Estimates for ideal, clean interfaces

AlPO₄(101̄2) with a TiAl(101) overlayer by ML-r2SCAN+rVV10 (remark: this method failed a lab check: a work of adhesion's change between two substrates) => work of separation 1.16 J/m²
AlB2-type YbSi₂(112̄1)/rhombohedral NaHoS₂(101̄4) junction by ML-r2SCAN+rVV10 (remark: this method failed a lab check: work of separation) => work of separation 0.86 J/m²
Fm-3m Ag(111) on Pna21 BeSiN2(010) by ML-r2SCAN+rVV10 (remark: this method failed a lab check: work of separation) => work of separation 1.14 J/m²
hexagonal TaB₂(101̄1)/tetragonal LaCuOSe(100) junction by ML-r2SCAN+rVV10 (remark: this method failed a lab check: work of separation) => work of separation 1.28 J/m²
δ-Ni₂Si(001)/orthorhombic Ca₂Si(011) junction by ML-r2SCAN+rVV10 (remark: this method failed a lab check: work of separation) => work of separation 2.69 J/m²
orthorhombic CrB(010)/defect chalcopyrite ZnAl₂Se₄(001) junction by ML-r2SCAN+rVV10 (remark: this method failed a lab check: work of separation) => work of separation 1.95 J/m²
hexagonal MoSe₂(0001)/rhombohedral MgPSe₃(0001) junction by ML-r2SCAN+rVV10 => work of separation 0.27 J/m²
Pnma ThS2(100) on R-3m KBiS2(10-14) by ML-r2SCAN+rVV10 => work of separation 0.41 J/m²
WC-type MoP(101̄1)/fcc Al(100) junction by ML-r2SCAN+rVV10 => work of separation 3.14 J/m²
I-42m Cu2CdSnTe4(001) on Pnnm RuSb2(010) by ML-r2SCAN+rVV10 => work of separation 0.6 J/m²
Pmmn Ag3Sn(100) on P-6m2 MoC(10-10) by ML-r2SCAN+rVV10 => work of separation 2.17 J/m²
Fm-3m ErSb(100) on P63/mcm Zr5Al3C(10-10) by ML-r2SCAN+rVV10 => work of separation 1.79 J/m²